A fitted model's guesses for real and hypothetical materials

ML-r²SCAN run on Fe1 Ga1 Ge1 Zn1 in P-3m1, no. 164 finished: estimated band gap = 0.00 eV
ML-r²SCAN run on O1 S2 Sb2 in Cmc2_1, no. 36 finished: estimated band gap = 1.15 eV
ML-r²SCAN run on Ge1 Rh1 Ta1 in F-43m, no. 216 finished: estimated band gap = 1.16 eV
ML-r²SCAN run on Al1 Cu4 Si1 Sr2 in P-3m1, no. 164 finished: estimated band gap = 0.00 eV
ML-GGA-PBEsol run on Ga2 Mg1 Pt9 in P4/mmm, no. 123 finished: estimated band gap = 0.00 eV
ML-r²SCAN run on Al1 Be2 Cu1 S4 in Pc, no. 7 finished: estimated band gap = 3.11 eV
ML-r²SCAN run on B4 Cr3 Mo1 W2 in Amm2, no. 38 finished: estimated band gap = 0.00 eV
ML-r²SCAN run on Cu2 Hf1 Nb5 Pt10 Si2 in P4/mmm, no. 123 finished: estimated band gap = 0.00 eV
ML-r²SCAN run on Co3 Ge4 In3 in P2_1, no. 4 finished: estimated band gap = 0.00 eV
ML-r2SCAN+U run on Mg1 O3 Zr1 in Pnma, no. 62 finished: estimated band gap = 4.54 eV
ML-r²SCAN run on Nb2SnC in R-3m finished: estimated band gap = 0.00 eV
ML-r²SCAN run on O1 Ti3 Zn2 in P4_132, no. 213 finished: estimated band gap = 0.00 eV